At the ML-r2SCAN+rVV10 level, KNaCu<sub>6</sub>S<sub>4</sub> (P-3m1, trigonal) (300 K) shows a lattice thermal conductivity κ<sub>L</sub> for 100 nm grains of 0.9 W/(m·K).